Estimates from a network trained on simulations

Crystal & Symmetry & Functional & Average interband dielectric loss factor ε″ over the 800–2500 nm band \\
\hline
Fe2AuGa & P4/mmm & ML-r2SCAN & 32.6 \\
Sr$_{2}$MgAg$_{3}$ & #8 & ML-r2SCAN & 33.1 \\
Ca$_{2}$AlGa$_{3}$Si$_{4}$ & #115 & ML-r2SCAN & 17.5 \\
NbNi$_{15}$Sb$_{4}$ & #12 & ML-r2SCAN & 50.1 \\
Pt3RuMoBi2Ca & No. 119 & ML-r2SCAN & 32.8 \\
Ba2AgAuZn & P21/m & ML-r2SCAN & 35.5 \\
Zr$_{3}$Ta$_{3}$Ga$_{2}$Si$_{2}$B$_{2}$ & #194 & ML-r2SCAN & 28.9 \\
Sc$_{3}$CaZn & #63 & ML-r2SCAN & 31.5 \\
Y5GaAl4 & P4/mmm & ML-r2SCAN & 21.2 \\
Pt$_{6}$InO$_{8}$ & #225 & ML-r2SCAN & 2.7 \\
LuBe2 & P63/mmc & ML-r2SCAN & 39.8 \\
Cr$_{2}$NiRh & #123 & ML-r2SCAN & 41.4 \\